{"compound": "Ba3Sr3Gd8O18", "space_group": "R32", "method": "ML-r2SCAN0", "remark": "without LO-TO splitting", "top optical phonon [cm-1]": 621}
{"compound": "Ba2TmCoO5", "space_group": "P21/c", "method": "ML-r2SCAN+U", "remark": "without LO-TO splitting", "top optical phonon [cm-1]": 712}
{"compound": "Tm10S19", "space_group": "P4_2/n", "method": "ML-r2SCAN meta-GGA", "remark": "without LO-TO splitting", "top optical phonon [cm-1]": 419}
{"compound": "Mg3V2O8", "space_group": "R-3m", "method": "ML-r2SCAN+U", "remark": "without LO-TO splitting", "top optical phonon [cm-1]": 921}
{"compound": "Lu2CdO4", "space_group": "Pnma", "method": "ML-r2SCAN meta-GGA", "remark": "without LO-TO splitting", "top optical phonon [cm-1]": 660}
{"compound": "ZnIn2Se3O", "space_group": "P1", "method": "ML-r2SCAN+rVV10", "remark": "without LO-TO splitting", "top optical phonon [cm-1]": 502}
{"compound": "Li20V3Sn3W3Se28", "space_group": "P-42_1m", "method": "ML-r2SCAN meta-GGA", "remark": "without LO-TO splitting", "top optical phonon [cm-1]": 423}
{"compound": "CaInO(BO3)", "space_group": "Pnma", "method": "ML-r2SCAN meta-GGA", "remark": "without LO-TO splitting", "top optical phonon [cm-1]": 1358}
{"compound": "LiCuTiO3", "space_group": "R3c", "method": "ML-HSE06 hybrid DFT", "remark": "without LO-TO splitting", "top optical phonon [cm-1]": 767}
{"compound": "AgIn3As2Se2", "space_group": "P-4m2", "method": "ML-r2SCAN+rVV10", "remark": "without LO-TO splitting", "top optical phonon [cm-1]": 228}
{"compound": "ordered Sn0.5Si0.5S2", "space_group": "C2/m", "method": "ML-r2SCAN meta-GGA", "remark": "without LO-TO splitting", "top optical phonon [cm-1]": 499}
{"compound": "SrAg2SiSe3S", "space_group": "P1", "method": "ML-r2SCAN+rVV10", "remark": "without LO-TO splitting", "top optical phonon [cm-1]": 491}
{"compound": "Zn2Cu2GeO6", "space_group": "C222", "method": "ML-r2SCAN+U", "remark": "without LO-TO splitting", "top optical phonon [cm-1]": 722}
{"compound": "LiRhI4", "space_group": "C2/m", "method": "ML-r2SCAN+rVV10", "remark": "without LO-TO splitting", "top optical phonon [cm-1]": 260}
{"compound": "Fr2MnF5", "space_group": "P4/mmm", "method": "ML-r2SCAN+U", "remark": "without LO-TO splitting", "top optical phonon [cm-1]": 549}
{"compound": "Cd3BeTe4", "space_group": "I-42m", "method": "ML-HSEsol", "remark": "without LO-TO splitting", "top optical phonon [cm-1]": 433}